Estimated by a model fitted to DFT

I4/mcm Ta2B(101) deposited on Fm-3m LaSb(100); ML-predicted r²SCAN+rVV10; work of separation: 2.19 J/m²